Surrogate-model predictions

With surrogate hybrid DFT (HSE06), we obtain for substitutional C on the O site next to substitutional Lu on the Hf site in orthorhombic hafnium oxide (HfO$_{2}$) [Pca2$_{1}$] an E$_{bind}$ (> 0 is attractive) for neutral defects of 2.88 eV.
Calculations on the Cr interstitial next to the Cu interstitial in sapphire (alumina) with ML-estimated hybrid DFT (HSE06) yield an E$_{bind}$ (> 0 is attractive) for (Cr$_\text{i}$-Cu$_\text{i}$)$^{+4}$ from Cr$_\text{i}^{+2}$ + Cu$_\text{i}^{+2}$ of -0.98 eV.
Calculations on substitutional Ag on the Si site next to substitutional P on the C site in 4H-silicon carbide with estimated hybrid DFT (HSE06) yield an E$_{bind}$ (> 0 is attractive) for E$_{F}$ = E$_{v}$ + E$_{g}$/2 of 1.29 eV.